- β-In0.5Al0.5GaO3–β-Ga1.75In0.25O3 heterointerface (substrate: β-Al0.5Ga1.5O3(010)): an ML model of a dielectric-dependent hybrid+SOC (remark: this method failed a lab check) valence-band offset (first layer minus the second layer) 0.27 eV
- Ti7V8BO28 in P1, #1, Va(V)⁰, V-rich: ML-r²SCAN+U formation energy 3.72 eV
- KSrCdBr5 in Pnma, #62: ML-HSE06 hybrid DFT high-frequency dielectric constant ε∞ 3.06
- HfN(100) contact to ML WSe2: ML-r²SCAN+rVV10 with HSE06 band edges (remark: this method failed a lab check) ΦBn 0.42 eV
- Na2Y2SO6 in I4mm, #107, at 300 K: ML-r2SCAN meta-GGA lattice thermal conductivity κ_pure of isotopically pure material 2.42 W/(m K)
- AlIn7Sb8 in P41, In on Sb's site: ML-r²SCAN with HSE06 band edges (remark: further charges may be stable) ε(+/0) − Ev 0.12 eV
- KLa5Se8 in C2/m, (20-1) surface: ML-r²SCAN+rVV10 surface energy σ 0.44 J m⁻²
- glassy S-Se-Nb (28 at.% Se and 20 at.% Nb, balance S): ML-r²SCAN+rVV10 (remark: a learned potential made the glass) mass density 3.57 g/cm^3
- Fe5Si4Ge4Bi5Ru5 in Cmmm, #65: ML-r2SCAN meta-GGA compression modulus 92 GPa
- ordered GaSb0.75As0.25 in I-42m, #121: ML-r²SCAN+rVV10 Tr(κL)/3 of the isotopically pure material at 300 K (BTE, r2SCAN functional) 23.1 W/(m K)
- SrSc2O4 (strontium scandate) in Cmcm, #63: ML-r2SCAN meta-GGA Tr(κL)/3 of the isotopically pure material at 300 K (BTE, r2SCAN functional) 8.9 W/(m K)
- Mg3Sc2In12Co2Sn12 in Immm, #71: ML-r2SCAN meta-GGA E_f -0.05 eV per atom
- glassy GeON (35.3 at.% Ge, 53.1 at.% O and 11.7 at.% N): ML-r2SCAN meta-GGA (remark: a learned potential made the glass) static dielectric constant 7.31
- (110) SrCu2GeP surface in I4mm, #107: ML-r2SCAN meta-GGA surface energy σ 0.93 J m⁻²
- ErZn12–GaN(10-10) interface: ML-r2SCAN meta-GGA interface energy 1.18 J m⁻²
- (010) IrZrB2 surface in P1, #1: ML-r2SCAN meta-GGA surface energy σ 2.34 J m⁻²
- Sc2N in P4/mmm, #123: ML-r²SCAN+rVV10 shear modulus 89 GPa
- ordered Sn0.125Ge0.875Te in R3m, #160, Si(i): an ML model of the study of a defect (r²SCAN+rVV10, against HSE06's band edges) (remark: further charges may be stable) mid-gap defect formation energy in the most favourable chemical-potential limit 2.22 eV
- monolayer MoSe2 on NiSi2(110): ML-r²SCAN+rVV10 with HSE06 band edges (remark: this method failed a lab check) ΦBn 0.99 eV
- FeCu/a-Al2O3 interface: ML-r2SCAN meta-GGA (remark: a learned potential made the glass) unrelaxed interfacial separation energy per unit area 1.14 J m⁻²
- Tl2Rh5O10 in P-1, #2, V(O)⁰, O-rich: ML-r²SCAN+U formation energy 2.23 eV
- (100) SnCu2TeAg2 surface in Imm2, #44: ML-RPBE E_ads(O) from RPBE 1.32 eV
- Rh (rhodium metal), Ru at infinite dilution: ML-r2SCAN meta-GGA solution energy relative to the elemental solute 0.11 eV
- Nb (niobium), Ta at infinite dilution: ML-r2SCAN meta-GGA solution energy relative to the elemental solute -0.01 eV
- Sr2HfS4 in Pbam, Sr migration by the vacancy mechanism, charge: 2, path: the easiest: ML-HSE06 on a learned potential's paths activation energy for migration 0.65 eV
- Co5Rh6Ir in Immm, #71: ML-r2SCAN meta-GGA estimated band-gap energy 0.00 eV
- ordered Ta0.75Nb0.25TeSe in P-3m1, #164: ML-r²SCAN+rVV10, quasi-harmonic to first order mean linear thermal expansion coefficient at 300 K from r2SCAN 12.5 10⁻⁶/K
- NaH2AsO4·H2O in Pna2_1, #33: ML-r2SCAN meta-GGA static εr 5.31
- SmMoO3 in Pnma, #62: ML-r²SCAN+U me* 1.48 m_0
- CsCl-type NdHg(111) deposited on rhombohedral Bi2Te2Se(0001): ML-r²SCAN+rVV10 with HSE06 band edges (remark: this method failed a lab check; 4f levels left out) ΦBn -0.68 eV
- marcasite-type NiSb2(010) deposited on scheelite-type ZrGeO4(001): ML-r²SCAN+rVV10 with HSE06 band edges (remark: this method failed a lab check) ΦBn 1.69 eV